Estimates for ideal, clean interfaces

formula  method  remark  result
P42/mnm V8N(110) on Fm-3m Cu(110)  ML-estimated r²SCAN+rVV10  -  work per unit area to separate the interface into two free surfaces 3.9 J/m2
Fm-3m YP(100) on P4/mmm MnGa(001)  ML-estimated r²SCAN+rVV10  -  work per unit area to separate the interface into two free surfaces 2.5 J/m2
P6/mmm ThNi2(10-10) on P-3m1 AgScSe2(10-12)  ML-estimated r²SCAN+rVV10  this method failed a lab check: work of separation  work per unit area to separate the interface into two free surfaces 2 J/m2
R-3c LaCuO3(11-20) on F-43m CuBr(110)  ML-estimated r²SCAN+rVV10  this method failed a lab check: work of separation  work per unit area to separate the interface into two free surfaces 0.9 J/m2
R-3c ScBO3(10-11) on F-43m CuI(110)  ML-estimated r²SCAN+rVV10  -  work per unit area to separate the interface into two free surfaces 0.3 J/m2
Pnma Ni2Si(001) on Cmc2_1 Si2N2O(100)  ML-estimated r²SCAN+rVV10  this method failed a lab check: work of separation  work per unit area to separate the interface into two free surfaces 2.6 J/m2
P6_3/mmc AuSn(10-11) on I4/m Ti4O5(100)  ML-estimated r²SCAN+rVV10  -  work per unit area to separate the interface into two free surfaces 2.1 J/m2
Cmce Ga(100) on P6_3/mmc Co(10-11)  ML-estimated r²SCAN+rVV10  -  work per unit area to separate the interface into two free surfaces 3.5 J/m2
CuZn(110)/Pt-terminated PtCoO2(0001) (delafossite type) stack  ML-estimated r²SCAN+rVV10  this method has passed no lab check, and failed one on pairs that react  reversible work per unit area to separate the interface into two free surfaces 4.8 J/m2
Pm-3m YB6(111) on Pm-3m HoRh(111)  ML-estimated r²SCAN+rVV10  -  work per unit area to separate the interface into two free surfaces 3 J/m2
Fd-3m TiW(110) [bcc (110)] on P6_3/mmc Sm(0001)  ML-estimated r²SCAN+rVV10  -  work per unit area to separate the interface into two free surfaces 3 J/m2
Ibam SiS2(010) on R-3m Bi2Te3(0001)  ML-estimated r²SCAN+rVV10  -  work per unit area to separate the interface into two free surfaces 0.2 J/m2